Within ML-r²SCAN, PrCuGa₂ [No. 63] is found to have a plasma energy of 4.2 eV.

Al$_6$PtSc [No. 123] was studied in ML-r²SCAN, where its plasma energy equals 4.2 eV.

SrPdCuGa [R3m] was studied in ML-r²SCAN, where its plasma energy equals 5.9 eV.

Pt$_2$NiSi$_3$ [No. 62] was studied in ML-r²SCAN, where its plasma energy equals 4.4 eV.

AuReTa$_6$ [No. 123] was studied in ML-r²SCAN, where its plasma energy equals 4.5 eV.

Within ML-r²SCAN, Hf2TaVGe2 [Immm] is found to have a ħω_p (r²SCAN) of 3.7 eV.

Within ML-r²SCAN, Al$_3$Ag$_2$Y [No. 191] is found to have a plasma energy of 4.5 eV.

MnSn$_2$As [No. 160] was studied in ML-r2SCAN+rVV10, where its plasma energy equals 4.4 eV.

Within ML-r²SCAN, Y2ReB6 [Pbam] is found to have a ħω_p (r²SCAN) of 2.1 eV.

Within ML-r2SCAN, from the Fermi surface, Fe2SnGe [P21212] is found to have a ⟨ħω_p⟩ of 2.7 eV.

Al$_9$Pd$_2$Y$_3$ [No. 71] was studied in ML-r²SCAN, where its plasma energy equals 3.2 eV.

Ca2Sm6CrIn4Bi8 [P-6m2] was studied in ML-r2SCAN+rVV10, where its plasma energy equals 2.1 eV.

Within ML-r²SCAN, OsSc$_2$Ra [No. 166] is found to have a plasma energy of 2.5 eV.

Pd4Zn3Al2 [C2/m] was studied in ML-r²SCAN, where its plasma energy equals 6.8 eV.

Ca$_2$Ba$_7$ [No. 189] was studied in ML-r²SCAN, where its plasma energy equals 1.2 eV.

Within ML-r²SCAN, In$_2$Ir$_3$Ti$_2$ [No. 166] is found to have a plasma energy of 3.4 eV.

Ga$_2$Sc$_8$Ge [No. 12] was studied in ML-r²SCAN, where its plasma energy equals 1.5 eV.

Within ML-r²SCAN, Ca4Ni3Zn2 [C2/m] is found to have a plasma energy of 3.5 eV.

Within ML-r²SCAN, Rh$_{14}$Ca$_2$B$_5$ [No. 141] is found to have a plasma energy of 3.2 eV.

Within ML-r²SCAN, Sc3Ru3Ga2B [P6422] is found to have a plasma energy of 1.8 eV.

Within ML-r²SCAN, SrScCu4Rh2 [I4/m] is found to have a plasma energy of 3.4 eV.

Al$_2$Nb$_3$H [No. 213] was studied in ML-r²SCAN, where its plasma energy equals 1.9 eV.

Rh$_7$Zr$_3$Si$_4$ [No. 12] was studied in ML-r²SCAN, where its plasma energy equals 2.6 eV.

SnIrOsMg [No. 216] was studied in ML-r²SCAN, where its plasma energy equals 6.3 eV.